Surrogate-model predictions

R-3m LaCuO2(01-12) on I4/mmm Pr2O2Te(101) | ML-predicted r2SCAN+rVV10 | work of separation 0.88 J m⁻²
P4/nmm CuMnAs(100) on Im-3m Mo(100) | ML-predicted r2SCAN+rVV10 | work of separation 3.6 J m⁻²